These calculated values have been blurred a little, so none is exact.

According to approximate r2SCAN meta-GGA, the migration energy (E_m) for three-dimensional transport for migration of the hydrogen interstitial in zinc-blende ZnS (F4̄3m, cubic, charge state +1) equals about 0.64 eV.
System: Li on Zn's site next to N on Se's site in zinc-blende ZnSe (F-43m); functional: approximate r2SCAN meta-GGA; lowest energy found relative to the nearest-neighbour configuration for defects 4.7 Å apart in charge state -2: -0.1 eV.
In approximate HSE06 hybrid DFT, the (-/0) level relative to the valence band maximum associated with a complex of copper-site sodium and hydrogen at an interstitial site (Na_Cu–Hᵢ) in Cu₂O (Pn3̄m, cubic) (remark: Na_Cu–H_i(-1) is lower with its parts further apart) is 1.8 eV.
The short answer is that the approximate r2SCAN meta-GGA E_b (solute–vacancy, positive = attractive) for rhodium-vacancy-assisted migration of rhodium-site zinc in fcc Rh (Fm3̄m, cubic) is about -0.1 eV.
